A machine-learned model estimated all of the following values to approximate the stated functional; they are not calculations or measurements. Some random noise has been added.

As for a single Si atom replacing Ge in the interfacial region of HfRh (relaxed from COD 1522742)/Ge(001) (remark: an idealized interface), the interfacial segregation energy (energy at the preferred interface site, taking the semiconductor interior as zero) with estimated r2SCAN comes out at about -0.1 eV.
The relaxed film-substrate work of separation for Cu3Au(111) bonded to CaF2(111) (fluorite structure) with Cl at 9.0 atoms per nm² in between (remark: not checked against measurements), according to estimated r2SCAN, is 0.1 J/m2.
Next is the Ir(111)/ZrO2(001) (baddeleyite structure) interface with 9.9 atoms/nm² of Cl (remark: not checked against measurements), where estimated r2SCAN puts the impurity-modified work of separation at 0.11 J/m².
Within estimated HSE06, the defect-pair binding energy (all species neutral, positive for attraction) for a defect pair in zinc-blende ZnTe with an interstitial Pt atom next to a single Zn interstitial comes to 0.85 eV.
The estimated r2SCAN prediction for the segregation energy (negative when the best interface site is more stable than a site inside the semiconductor) of the Pt_i defect at the plane of contact between Os and Si(001) (remark: an idealized interface) is -2.5 eV.
The estimated HSE06 prediction for the defect-pair binding energy (all species neutral, positive for attraction) of the C interstitial and Hf at a site normally held by Al side by side in α-Al2O3 is 4.61 eV.
According to estimated HSE06, the defect-pair binding energy for InP (F-43m) containing the As-on-In substitution and interstitial Li as nearest neighbours (remark: all defects neutral) equals 0.46 eV.
With estimated HSE06, the pair binding energy (neutral charge states, negative if unbound) for an adsorbed Cu atom and substitutional Bi on the Mo site side by side in monolayer MoS2 is 2.5 eV.
For a system consisting of a pair of adjacent defects in InGaAs2 comprising vanadium at a site normally held by Ga and Re occupying one Ga site, the estimated HSE06 neutral-state binding energy is 0.5 eV.
With the estimated r2SCAN+rVV10 functional, the interfacial work of separation for the W(110)/baddeleyite-type HfO2(001) boundary decorated with N at 8.8 atoms per nm² (remark: this method failed a lab check: a work of adhesion's change between two substrates) works out to 1.3 J/m².
Density functional theory with estimated HSE06 puts the association energy (energy released on pairing, with all species neutral) for the first-neighbour pair formed by substitutional Si on the S site and W on the Zn sublattice in ZnS at 4.3 eV.
The estimated r2SCAN+rVV10 value of the relaxed separation work for a layer of Pt(001) on a substrate of Hf-ended SrHfO3(010) (orthorhombic perovskite structure) with O at a coverage of 3/4 ML sandwiched between them (remark: this method failed a lab check: a work of adhesion's change between two substrates) is 1.2 J/m2.
Modelling the Sb_Si substitutional defect at the SiGe(001) face beneath a layer of Ag (fcc) (remark: an idealized interface) with estimated r2SCAN, one finds that the interfacial segregation energy is about -1.1 eV.
Applied to the Rh(111)-on-Si-ended La2SiO5(010) (X1 oxyorthosilicate structure) interface carrying 8.1 atoms/nm² of B (remark: this method failed a lab check: a work of adhesion's change between two substrates), estimated r2SCAN+rVV10 gives the relaxed interfacial work of separation as 2.16 J/m².
Here the interfacial dopant segregation energy for a single Mg atom replacing Si at the buried interface of Ti2Pd-covered Si(110) (remark: an idealized interface) is given by estimated r2SCAN as -2.7 eV.
For a system consisting of the Co_i defect and a single Zn interstitial in adjacent positions in the Ge lattice, the estimated HSE06 binding energy (neutral pair relative to its separate neutral parts, positive if bound) is 1.29 eV.
System: a vacant Al site immediately neighbouring a single S interstitial in Al2O3 (R-3c) (remark: all defects neutral); functional: estimated HSE06; pair binding energy: 8.72 eV.
